{"compound": "Co2RhIr", "space_group": "I-4m2", "method": "ML-r²SCAN", "bulk modulus [GPa]": 249}
{"compound": "CuTe on SiGe(110)", "method": "ML-r2SCAN with HSE06 band edges", "remark": "this method failed a lab check", "electron barrier [eV]": 0.65}